Values estimated by a neural network for known or invented materials (not calculations)

I-42d CuInTe2(110) on Ia-3d Y3Al5O12(110) / ML-r2SCAN+rVV10 with HSE06 band edges / valence offset (film less substrate): 3.2 eV
Fm-3m HfO2(111) on P63/mmc GaS(0001) / ML-r2SCAN+rVV10 with HSE06 band edges / valence offset (film less substrate): -1.5 eV
cubic SrCl<sub>2</sub> (111)/orthorhombic In<sub>4</sub>Se<sub>3</sub> (100) / ML-r2SCAN+rVV10 with HSE06 band edges / valence offset (film less substrate): -3.2 eV
cubic Li<sub>2</sub>Te (110)/trigonal Tm<sub>2</sub>O<sub>2</sub>S (0001) / ML-r2SCAN+rVV10 with HSE06 band edges (remark: 4f levels left out) / valence offset (film less substrate): 1.2 eV
chalcopyrite CuInTe<sub>2</sub> (110)/tetragonal AlGaAs<sub>2</sub> (100) [zincblende (110)] / ML-r2SCAN+rVV10 with HSE06 band edges / valence offset (film less substrate): 0.3 eV
α-CaF<sub>2</sub> (111)/orthorhombic LaLuO<sub>3</sub> (100) / ML-r2SCAN+rVV10 with HSE06 band edges / valence offset (film less substrate): -3.3 eV
B1 MgO (100)/α-CaF<sub>2</sub> (110) / ML-r2SCAN+rVV10 with HSE06 band edges / valence offset (film less substrate): 3.3 eV
P-421m BaS3(001) on Amm2 BaTiO3(100) / ML-r2SCAN+rVV10 with HSE06 band edges / valence offset (film less substrate): 0.7 eV
tetragonal LaOBr (001)/cubic CeO<sub>2</sub> (110) / ML-r2SCAN+rVV10 with HSE06 band edges / valence offset (film less substrate): -1.9 eV
P4mm PbTiO3(100) on R-3c Ba3W2O9(11-23), fit 2 / ML-r2SCAN+rVV10 with HSE06 band edges / valence offset (film less substrate): 1.5 eV
tetragonal BaCu<sub>2</sub>O<sub>2</sub> (001)/tetragonal Bi<sub>2</sub>O<sub>2</sub>Se (112) / ML-r2SCAN+rVV10 with HSE06 band edges / valence offset (film less substrate): 0.2 eV
α-Li<sub>3</sub>N (10-10)/monoclinic ScAl<sub>3</sub>N<sub>4</sub> (010) [wurtzite (11-20)] / ML-r2SCAN+rVV10 with HSE06 band edges / valence offset (film less substrate): 1.4 eV
R-3m LiCoO2(0001) on Ia-3 La2O3(110) / ML-r2SCAN+rVV10 with HSE06 band edges / valence offset (film less substrate): 0.2 eV
trigonal SrZn<sub>2</sub>P<sub>2</sub> (0001)/cubic CaTe (100) / ML-r2SCAN+rVV10 with HSE06 band edges / valence offset (film less substrate): 0.4 eV
I4/mmm Bi2O2Te(101) on R-3m MgAl2Se4(0001) / ML-r2SCAN+rVV10 with HSE06 band edges / valence offset (film less substrate): 1.2 eV
R-3 SbI3(0001) on R-3m SnSb2Te4(0001) / ML-r2SCAN+rVV10 with HSE06 band edges / valence offset (film less substrate): -1.6 eV
monoclinic HfS<sub>3</sub> (001)/2H delafossite AgAlO<sub>2</sub> (11-20) / ML-r2SCAN+rVV10 with HSE06 band edges / valence offset (film less substrate): -0.9 eV
P41212 TeO2(101) on F-43m ZnS(110) / ML-r2SCAN+rVV10 with HSE06 band edges / valence offset (film less substrate): -1.1 eV
tetragonal HgCdTe<sub>2</sub> (112) [zincblende (110)]/tetragonal Ga<sub>2</sub>Te<sub>5</sub> (101) / ML-r2SCAN+rVV10 with HSE06 band edges / valence offset (film less substrate): 0.3 eV
cubic NaCl (100)/monoclinic LuTaO<sub>4</sub> (010) / ML-r2SCAN+rVV10 with HSE06 band edges / valence offset (film less substrate): 0.3 eV
cubic RbBr (100)/monoclinic YTaO<sub>4</sub> (11-1) / ML-r2SCAN+rVV10 with HSE06 band edges / valence offset (film less substrate): 0.7 eV
monoclinic ScNbO<sub>4</sub> (010)/tetragonal FeGa<sub>3</sub> (001) / ML-r2SCAN+rVV10 with HSE06 band edges / valence offset (film less substrate): -3.7 eV
monoclinic MgMoO<sub>4</sub> (110)/half-Heusler YPtSb (110) / ML-r2SCAN+rVV10 with HSE06 band edges / valence offset (film less substrate): -4.6 eV
orthorhombic TlAgTe (101)/rhombohedral LaAlO<sub>3</sub> (01-12) / ML-r2SCAN+rVV10 with HSE06 band edges / valence offset (film less substrate): 2.1 eV